Approximate values from a learned model:

With ML-r²SCAN, quasi-harmonic to first order, we obtain for Ba₂CdGeSb₁₈ (P1, triclinic) a r²SCAN orientation-averaged coefficient of linear thermal expansion at 300 K of 15.7 ppm/°C. With ML-r²SCAN, quasi-harmonic to first order, we obtain for Er₂SiO₄S (P1, triclinic) a r²SCAN orientation-averaged coefficient of linear thermal expansion at 300 K of 7.8 ppm/°C. Calculations on NiIn₂O₅ (Cmcm, orthorhombic) with ML-r²SCAN, quasi-harmonic to first order yield a r²SCAN orientation-averaged coefficient of linear thermal expansion at 300 K of 5.9 ppm/°C. With ML-r²SCAN, we obtain for ScMn₆Ge₆ (P6/mmm, hexagonal) an average linear thermal expansivity at T = 300 K of 12.4 ppm/°C. With ML-r²SCAN, we obtain for BeCdZn₂P₄ (P2₁, monoclinic) an average linear thermal expansivity at T = 300 K of 10.3 ppm/°C. With ML-r²SCAN+rVV10, we obtain for Hf₁₈Mn₄Cu₂GeTe₁₀ (P4/mmm, tetragonal) an average linear thermal expansivity at T = 300 K of 9.8 ppm/°C. Calculations on CeMgTi₃N₆ (P2₁/m, monoclinic) with ML-r²SCAN, quasi-harmonic to first order yield a r²SCAN orientation-averaged coefficient of linear thermal expansion at 300 K of 10.0 ppm/°C. With ML-r²SCAN, quasi-harmonic to first order, we obtain for Ac2InTe (P-1) a r²SCAN orientation-averaged coefficient of linear thermal expansion at 300 K of 11.9 ppm/°C.